ML estimates for materials that may not exist (not simulated directly)

ML-r2SCAN predicts that the TaPt2/Si(111) interface has an interface energy of 0.11 J/m².
ML-r²SCAN+rVV10 gives I41md NbP(001) on Pm-3m SrTiO3(100) (remark: this method failed a lab check) a work of separation of 2.67 J/m².